Surrogate-model predictions

{"formula": "α-SrTa2O6(100) covered by cubic BaF2(111)", "xc": "surrogate r2SCAN+rVV10", "work of separation W_sep [J/m^2]": 0.7}
{"formula": "tetragonal BaNb4O6(100) covered by orthorhombic ScGe(111)", "xc": "surrogate r2SCAN+rVV10", "work of separation W_sep [J/m^2]": 2.5}
{"formula": "orthorhombic ScGe(010) covered by face-centered cubic Ag(111)", "xc": "surrogate r2SCAN+rVV10", "work of separation W_sep [J/m^2]": 1.7}
{"formula": "R-3m LaCuO2(01-12) on I4/mmm Sr3Ti2O7(001)", "xc": "surrogate r2SCAN+rVV10", "work of separation W_sep [J/m^2]": 1.1}
{"formula": "C15 PrMg2(111) covered by orthorhombic W2C(101)", "xc": "surrogate r2SCAN+rVV10", "work of separation W_sep [J/m^2]": 3.5}
{"formula": "cubic BP(110) covered by tetragonal BaTiO3(110)", "xc": "surrogate r2SCAN+rVV10", "work of separation W_sep [J/m^2]": 1.4}
{"formula": "Pm-3m CuAu3(100) on Fm-3m VN(100)", "xc": "surrogate r2SCAN+rVV10", "work of separation W_sep [J/m^2]": 1.9}
{"formula": "cubic Pd3Sn(111) covered by cubic ScAl3(110)", "xc": "surrogate r2SCAN+rVV10", "work of separation W_sep [J/m^2]": 2.9}